ML-r2SCAN+rVV10 with HSE06 band edges gives RbIO3(11-20) grown on rhombohedral InSe(0001) a ΔE_v (RbIO3 relative to InSe) of -0.95 eV.

ML-r2SCAN+rVV10 with HSE06 band edges gives SnTe(110) grown on CuSbS2(001) a ΔE_v (SnTe relative to CuSbS2) of 1.15 eV.

ML-r2SCAN+rVV10 with HSE06 band edges predicts that GeSb2Te4(0001) grown on BaMg2As2(0001) has a ΔE_v (GeSb2Te4 relative to BaMg2As2) of -0.17 eV.

ML-r2SCAN+rVV10 with HSE06 band edges gives Rb2S(111) grown on PtS(101) a ΔE_v (Rb2S relative to PtS) of -0.38 eV.

ML-r2SCAN+rVV10 with HSE06 band edges predicts that Amm2 BaTiO3(100) on R-3m Cs2O(10-14), fit 2 has a ΔE_v (BaTiO3 relative to Cs2O) of -1.52 eV.

ML-r2SCAN+rVV10 with HSE06 band edges gives LiF(100) grown on NdSe2(100) (remark: 4f levels left out) a ΔE_v (LiF relative to NdSe2) of -4.87 eV.

ML-r2SCAN+rVV10 with HSE06 band edges gives hexagonal BN(0001) grown on La2SiO5(10-1) a ΔE_v (BN relative to La2SiO5) of 0.31 eV.

ML-r2SCAN+rVV10 with HSE06 band edges gives LiNbO2(0001) grown on hexagonal MoS2(0001) a ΔE_v (LiNbO2 relative to MoS2) of 1.03 eV.